Estimates, from a fitted model

# ML-estimated bandgap [electron-volts]; ML-estimated formation energy [eV atom⁻¹]; ML-estimated room-temperature thermal conductivity [W/mK]; ML-estimated volume per atom [Å³]; ML-estimated static dielectric constant
Cs2Cd3S4 = 3.18 -1.04 0.89 29 10
KCdSb = 0.33 -0.46 1.64 32 15
Eu3Bi2O6 (No. 167) = 1.42 -2.48 1.82 17.1 20
Eu2AgInSe4 = 1.57 -1.39 0.84 26 14
NiS1.01Se0.99 = 0.25 -0.39 4.27 16.6 14
LiNb0.8Ta0.2O3 = 3.87 -2.82 3.02 10.6 41
Sb3H2Se3Br5 = 2.05 -0.36 0.62 27 27
La2Cd0.92Hg0.08S4 = 2.48 -1.95 1.37 25 17
K2SI6 = 1.56 -0.64 0.61 39 10
Hg0.992Ni0.008S = 1.82 -0.27 0.96 24 18
NaSrTaSn3S10 = 1.83 -0.95 0.66 24 17
GaSiNaSe4 = 3.02 -0.85 1.11 26 9
Mg2In2S2Se3 = 2.36 -1.10 2.43 24 11
Cs2CeAg3S4 = 1.81 -1.18 0.57 27 12
PdNbF7 = 2.89 -2.61 2.00 14.4 6.4
Ca0.02Pb0.98ClF = 4.86 -1.89 0.67 20 36